Rough figures, taken from calculations and perturbed at random

α-Al2O3, Fe_Al bound to a nearest-neighbour Al vacancy with charge -3, unpaired electrons: 5 / approximate r2SCAN (remark: 1 of the search's elastic bands or relaxations gave no result, which could hide a lower path) / rate-limiting migration barrier (in all three dimensions): 3 eV
HfO2 (P21/c), substitutional C on the O sublattice diffusing with a O vacancy, q = 0, monoclinic / approximate r2SCAN / energy barrier for diffusion (excluding formation) (along [0 1 0]): 3.14 eV
BN, Ge on interstitial sites in charge state +2, hexagonal / approximate r2SCAN / migration barrier (within the (0 0 1) plane): 0.64 eV
YF3 (Pnma), interstitial Br diffusion, orthorhombic, charge -1 / approximate HSE06 / hopping barrier for long-range diffusion (within the (1 0 0) plane): 1.39 eV